According to ML-r²SCAN+rVV10, amorphous Ge$_{0.45}$Sn$_{0.2}$Te$_{0.19}$S$_{0.16}$ (remark: a learned potential made the glass) has a density of 5.27 g/cm³. At the ML-DFT (r2SCAN) level, K3Gd2UTe6 in C2/m shows a predicted band gap of 0.58 eV. According to ML-r²SCAN+rVV10 with HSE06 band edges, the SrF$_2$(111)/Sr$_2$B$_2$O$_5$(001) interface has a valence offset (film less substrate) of -2.70 eV. According to ML-DFT (r2SCAN), La$_4$ZnAl$_{12}$ in Im$\bar{3}$m, cubic has a bulk modulus of 71 GPa. According to ML-hybrid DFT (HSE06), a Sr$_{Cs}$ center in CsNbTe$_2$ in P6$_3$/mmc, hexagonal (remark: further charges may be stable) has a transition level above valence band (+1/0) of 0.91 eV. According to ML-r²SCAN+rVV10, amorphous Sn$_{0.61}$Na$_{0.39}$O$_{1.42}$ (remark: a learned potential made the glass) has a density of 5.35 g/cm³. According to ML-r²SCAN+rVV10, a P$_2$Se$_3$(011) slab in P2$_1$/c, monoclinic has an ionization energy of 5.71 eV. According to ML-DFT (r2SCAN), amorphous N$_{0.55}$Hf$_{0.28}$H$_{0.17}$ (2.564 g/cc) (remark: a learned potential made the glass) has a static dielectric constant of 18.1.